The (1-14) surface of Y7S10 (space group P-1) was studied in ML-RPBE, where its adsorption energy of H by RPBE equals 0.22 eV.
SiO2/HfO2 (amorphous, oxide dipole layer with Mg/Ho = 75/25) was studied in ML-r2SCAN meta-GGA (remark: a learned potential made the glass; this method failed a lab check; the HfO2 is largely crystalline), where its threshold shift equals -0.341 V.
the Si1−xGex (x = 0.8125)/Hg0.3125Zn0.6875S0.0625Se0.9375 heterojunction on a (001) Ge substrate was studied in ML-HSE06 + SOC (remark: this method failed a lab check), where its electron barrier from the first layer into the second equals -0.49 eV.
Within ML-r²SCAN+rVV10 with HSE06 band edges, single-layer h-BN on a titanium disulfide electrode (remark: this method failed a lab check) is found to have an electron barrier of 3.99 eV.
Within ML-HSE06 + SOC, the InxAl1−xAs (x = 0.3125)/Al0.5Ga0.5As0.25Sb0.75 heterojunction on a (001) GaSb substrate (remark: this method failed a lab check) is found to have a hole barrier from the first layer into the second of -0.44 eV.
Within ML-r2SCAN meta-GGA, amorphous SiO2/HfO2 with an oxide layer of 75% B and 25% Ta (remark: a learned potential made the glass; this method failed a lab check; the HfO2 is largely crystalline) is found to have a threshold shift of -0.218 V.
TiMn6Al5 (space group Immm, orthorhombic) was studied in ML-r2SCAN meta-GGA, where its bulk modulus equals 94 GPa.
Within ML-r2SCAN meta-GGA, KCuZnTe2 (space group Pnma, orthorhombic) is found to have a shear modulus of 16.6 GPa.
Within ML-r2SCAN meta-GGA, KLiSn2Te3 (space group P63mc) is found to have a formation energy of -0.67 eV per atom.
Within an ML model of a dielectric-dependent hybrid + SOC, the BaHfxTi1−xO3 (x = 0.75)/NaTaxSb1−xO3 (x = 0.5) heterojunction on a (001) PbZr0.25Ti0.75O3 substrate (remark: this method failed a lab check) is found to have an electron barrier from the first layer into the second of 0.08 eV.
Within ML-r2SCAN meta-GGA, a niobium carbide/Cd2SeTe(001) Schottky contact is found to have an interface energy of 0.79 J/m².
Within ML-r²SCAN+rVV10, ordered Mg1.5Zn5.5Be3Te6S4 (space group P2/m, monoclinic) (remark: without LO-TO splitting) is found to have a highest zone-center phonon frequency of 599 cm⁻¹.
Within ML-RPBE, the (010) surface plane of Ta16B15 (space group Imm2, orthorhombic) is found to have an adsorption energy of H by RPBE of -1.04 eV.
ordered Y3Sb0.5As1.5Ge (space group C2/m, monoclinic) was studied in ML-r²SCAN+rVV10, where its bulk modulus equals 76 GPa.
OsAsS (space group Fdd2, orthorhombic) was studied in ML-r2SCAN meta-GGA, where its electronic permittivity by r2SCAN equals 16.1.
TiNbN3 (space group P21/c) was studied in ML-HSE06 hybrid DFT, where its estimated band gap equals 1.42 eV.
Within ML-r2SCAN meta-GGA, the (100) surface plane of barium selenide (space group Fm-3m, cubic) is found to have an ionization potential of 4.47 eV.
FeZr5Te3 (space group P2/m, monoclinic) was studied in ML-r2SCAN meta-GGA, where its formation energy equals -0.70 eV per atom.
Within ML-r2SCAN meta-GGA, Ba3YRhO6 (space group R-3c, rhombohedral) (remark: without LO-TO splitting) is found to have a highest zone-center phonon frequency of 543 cm⁻¹.
The (11-1) surface plane of lithium manganese sulfate (space group C2/c, monoclinic) was studied in ML-r²SCAN+U, where its ionization potential equals 6.60 eV.
amorphous Au66Si24Ta10 oxide was studied in ML-r²SCAN+rVV10 (remark: a learned potential made the glass), where its formation energy equals -1.67 eV/atom.
SiO2/HfO2 (amorphous, oxide dipole layer with Zr/Yb = 75/25) was studied in ML-r2SCAN meta-GGA (remark: a learned potential made the glass; this method failed a lab check; the HfO2 is largely crystalline), where its threshold shift equals -0.101 V.
La2CuIn7 (space group P4mm, tetragonal) was studied in ML-r2SCAN meta-GGA, where its plasma frequency equals 2.92 eV.
Within ML-r2SCAN meta-GGA, the (11-20) surface plane of Sc3Ti32Nb21Mo16 (space group P3m1, trigonal) is found to have a surface energy of 2.21 J/m².
Within ML-r2SCAN meta-GGA, Y7Ta3 (space group P63mc, hexagonal) is found to have an estimated band gap of 0.00 eV.
Within ML-r²SCAN with HSE06 band edges, a niobium-tin/silicon(111) Schottky contact (remark: this method failed a lab check) is found to have an electron barrier of 0.32 eV.
Within ML-r²SCAN+rVV10, a film of silver chloride (100) on SiGe(110) (remark: this method failed a lab check) is found to have a work of separation of 1.09 J/m².
KMg4CrF12 (space group Fm-3m, cubic) was studied in ML-r2SCAN meta-GGA, where its shear modulus equals 48.8 GPa.
The (10-1) surface plane of Y2O2(SeO3) (space group P21/c, monoclinic) was studied in ML-r2SCAN meta-GGA, where its ionization potential equals 6.48 eV.
Within ML-r2SCAN meta-GGA, LaY8Ti2As4W14 (space group Pmmm) is found to have a shear modulus of 66 GPa.
Within ML-r²SCAN+rVV10, C5Li4O2 (space group Pna21, orthorhombic) is found to have a hole mass of 2.40 m_e.
Within ML-r²SCAN+rVV10, AgGaBrCl3 (space group P1, triclinic) (at 300 kelvin) is found to have an isotopically pure lattice thermal conductivity of 0.34 W/(m K).